Surrogate-model predictions

ML-HSE06 gives substitutional In on the Hf site paired with Y at a site normally held by Hf at nearest-neighbour distance in monoclinic HfO2 an energy gain upon In_Hf(+1) + Y_Hf(0) → In_Hf–Y_Hf(+1) of 0.99 eV.
estimated HSE06 gives Cl on O's site next to Si on O's site in monoclinic ZrO2 a complex binding energy, Cl_O(+1) + Si_O(+6) → Cl_O–Si_O(+7) of -0.2 eV.